# ML estimates for possibly hypothetical materials

Ag(001) in contact with monazite-type LaPO₄(001) was studied in ML-r²SCAN+rVV10 with HSE06 band edges, where its electron barrier equals 3.07 eV.

Within ML-r²SCAN+rVV10 with HSE06 band edges, Rh(111) on Li3PO4(010) (lithiophosphate structure) is found to have an electron barrier of 4.51 eV.

Within ML-r²SCAN+rVV10 with HSE06 band edges, Ga(010) in contact with HfO₂(110) (polar orthorhombic hafnia type) is found to have an electron barrier of 2.34 eV.

Within ML-r²SCAN+rVV10 with HSE06 band edges, Y(0001) in contact with orthorhombic perovskite-type NaTaO₃(001) is found to have an electron barrier of -0.02 eV.

Ir(001) in contact with SrO-terminated cubic perovskite-type SrTiO₃(001) was studied in ML-r²SCAN+rVV10 with HSE06 band edges, where its electron barrier equals 1.02 eV.

Within ML-r²SCAN+rVV10 with HSE06 band edges, CoAl(110) in contact with B-type pentoxide-type Nb₂O₅(110) is found to have an electron barrier of 0.72 eV.

Cd(0001) in contact with fluorite-type CaF₂(110) was studied in ML-r²SCAN+rVV10 with HSE06 band edges, where its electron barrier equals 4.03 eV.

Within ML-r²SCAN+rVV10 with HSE06 band edges, Pd(001) in contact with rock salt-type NaCl(001) is found to have an electron barrier of 2.88 eV.